Calculated results with some random noise added

Task: estimate the approximate HSE06 result for vanadium (V, which isn't a vacancy) on Si's site next to interstitial H in 4H-SiC (space group P63mc).
Answer: binding energy E_b (isolated defects minus complex) for neutral pair from neutral constituents 2.16 eV

Q: What does approximate HSE06 give for a nearest-neighbor Al_{Hf}–Ba_{Hf} pair in monoclinic hafnium(IV) oxide (space group P2_1/c) (remark: the host may rearrange around Al_Hf–Ba_Hf(0); the host may rearrange around Ba_Hf(0))?
A: The binding energy E_b (isolated defects minus complex) for (Al_{Hf}-Ba_{Hf}) (q = 0) formed from Al_{Hf} (q = 0) + Ba_{Hf} (q = 0) is 1.73 eV.